{"compound": "Ca2La3Zr4NO17", "space_group": "P-1", "method": "ML-HSE06", "optical permittivity ε_opt": 3.82}
{"compound": "MgSb2Se4", "space_group": "R-3m", "method": "ML-HSE06", "optical permittivity ε_opt": 13.0}
{"compound": "PbRe2O8", "space_group": "#157", "method": "ML-r2SCAN", "optical permittivity ε_opt": 3.42}
{"compound": "Rb3NdP2S8", "space_group": "#4", "method": "ML-HSE06", "optical permittivity ε_opt": 3.84}